Ti0.47Si0.41Ta0.12O2.06 glass by an ML model of a learned potential -> density 3.6 g/cm³
Ge in W at 900 K by ML-r2SCAN -> free energy of segregation to grain boundaries -1.5 eV
trigonal Mn6V3FeNiAs4 (space group P3m1, no. 156) by ML-r2SCAN -> formation energy -0.4 eV/atom
single-layer Bi2Se3 supported on Nb (110) by ML-r2SCAN+rVV10 -> unrelaxed work of separation 5.3 J/m²
monoclinic BaLa4Al2Sb2O14 (space group P2_1/c, no. 14), (10-1) facet, from the bulk band edges by ML-HSE06 -> ionization potential 4.7 eV
PbTixGe1−xO3 (x = 0.25)/NaSbO3 on a (001) GdScO3 substrate by an ML model of a dielectric-dependent hybrid with spin–orbit coupling (remark: this method failed a lab check) -> electron barrier from the first layer into the second -1.2 eV
In0.875Ga0.125As0.8125P0.1875/GaSb on InAs(001) by ML-HSE06 with spin–orbit coupling (remark: this method failed a lab check) -> hole barrier from the first layer into the second -0.6 eV
orthorhombic Cs2HfS3 (space group Cmcm, no. 63) by ML-r2SCAN+rVV10 -> hole mass 1.0 m_e
orthorhombic NbRh4Zn5 (space group Cmmm, no. 65) by ML-PBEsol -> resistivity at 300 K 16 μΩ cm
Nd3Te2 (space group C2/m) by ML-r2SCAN+rVV10 -> formation energy -1.4 eV/atom
orthorhombic KScCdTe3 (space group Cmcm, no. 63), (021) facet, from the bulk band edges by ML-r2SCAN+rVV10 -> ionization potential 4.5 eV
single-layer arsenene supported on Pb (111) by ML-r2SCAN+rVV10 with HSE06 band edges (remark: this method failed a lab check) -> electron barrier 0.6 eV
SrNd2Ga2O7 (space group P1) by ML-r2SCAN -> electronic permittivity by r2SCAN 4.2
Si0.38Mg0.31B0.31O1.54 glass by ML-r2SCAN+rVV10 (remark: a learned potential made the glass) -> density 2.4 g/cm³
Sr2TiO4 (space group I4/mmm), neutral Ti vacancy, Ti-rich by ML-r2SCAN -> formation energy 14.7 eV
hexagonal W2Ni3Si (space group P6_3/mmc, no. 194), (11-23) facet by ML-r2SCAN -> work function 4.6 eV
Al0.58Zr0.21Ti0.21O1.71 glass by ML-r2SCAN (remark: a learned potential made the glass) -> static dielectric constant 15
N-terminated Ta2N (−12−11)/Fe (110) interface by ML-r2SCAN+rVV10 (remark: this method failed a lab check) -> work of separation 3.8 J/m²
Al0.65Hf0.33Nb0.02O1.69 glass by ML-r2SCAN (remark: a learned potential made the glass) -> static dielectric constant 12
monoclinic CaTl4Sn2Te3S3 (space group Cc, no. 9) by ML-r2SCAN (remark: without LO-TO splitting) -> highest zone-center phonon 308 cm-1
tetragonal K5PdAuO2 (space group P4/mmm, no. 123), (001) facet, from the bulk band edges by ML-HSE06 -> ionization potential 2.8 eV
OsB2/AlGaSb2 (001) interface by ML-r2SCAN with HSE06 band edges (remark: this method failed a lab check) -> electron barrier 0.4 eV
cubic Ba2MgWO6 (110)/cubic SnTe (110) heterostructure by ML-r2SCAN+rVV10 with HSE06 band edges -> valence offset (film less substrate) -3.6 eV
BeAl2O4 (100)/Ir (001) interface by ML-r2SCAN+rVV10 (remark: this method failed a lab check) -> work of separation 2.0 J/m²
cubic KMnBr3 (space group Pm-3m, no. 221) by ML-r2SCAN+U -> electron effective mass 0.5 m_e
GaAs/Al0.625Ga0.375As0.75P0.25 on InP(001) by ML-HSE06 with spin–orbit coupling (remark: this method failed a lab check) -> electron barrier from the first layer into the second 0.4 eV
SnCdCl4 (space group C2/m) by ML-r2SCAN+rVV10 -> electron effective mass 0.6 m_e
triclinic GeMoWN4 (space group P1, no. 1) by ML-r2SCAN -> predicted band gap 0.0 eV
Si0.5W0.2La0.19Bi0.11O2.05 glass by ML-r2SCAN+rVV10 (remark: a learned potential made the glass) -> density 4.7 g/cm³
NiAl(110) on Nb2O5(100) (B-type pentoxide structure) by ML-r2SCAN+rVV10 with HSE06 band edges -> electron barrier 0.4 eV
crystalline Mg3Hf–a-SiO2 interface by ML-r2SCAN (remark: a learned potential made the glass) -> unrelaxed work of separation 1.9 J/m²
tetragonal Al3Fe2GeP2IrPd5 (space group P4/mbm, no. 127), neutral aluminum-site vacancy, Al-rich by ML-r2SCAN -> formation energy 1.9 eV